Crystal; Symmetry; System; Theory; Result
(114) orthorhombic Ba-In compound Ba3In8 surface; Immm, No. 71; -; ML-RPBE; E_ads(H) from RPBE -0.02 eV
(011) triclinic barium zinc oxide Ba35ZnO36 surface; P1, No. 1; -; an ML model of the study of adsorption in HSE06 (starting from r²SCAN's structures); energy of hydrogen adsorption with the Heyd–Scuseria–Ernzerhof (HSE06) functional -0.11 eV
Fe7Pt6; Pbam; (110) surface; ML-RPBE; E_ads(H) from RPBE -0.41 eV
(010) orthorhombic TiTeO4 surface; Cmmm, No. 65; -; ML-RPBE; E_ads of OOH (RPBE) 4.56 eV